Estimates, from a fitted model

For each compound: ML-estimated formation enthalpy per atom [eV/atom]; ML-estimated total thermal conductivity [W/(m K)]
Si3B20 0.32, 42.1
Mg0.47Ca0.53O -3.19, 13.2
Be3As12CO34 -1.60, 4.39
CrOs 0.05, 28.5
Cu₂Nb (P6/mmm, #191) -0.04, 60
PbS2 -0.36, 1.46
Cr₂Fe₇ 0.05, 19.4
O₂₃VY₁₅ -3.87, 5.6
Mg2Zr -0.08, 22.2
Cu₃P₂Se₈ (P2₁/c, #14) -0.19, 1.57
Br₆GdLiRb₂ (Fm-3m, #225) -2.09, 0.65
IrKLa₃Sn₃ -0.78, 1.01
SrTi2SeO8 -2.56, 2.01
MnTe₇ -0.11, 1.55
CrDyGa₃ -0.44, 13.7
Cr5S3 -0.59, 4.64
B₄.₂₂₂N₀.₀₄C₀.₉₆ -0.14, 91
LiCuF3 -2.37, 2.55
FeLa₃O₆ -3.27, 3.03
BiI₄Li -0.70, 0.388
K2NaHoF6 -3.61, 1.94
O₄OsSi -1.99, 12.9
Lu17Si4 -0.42, 3.20
Ti₁.₂Mg₁.₈ 0.00, 22.6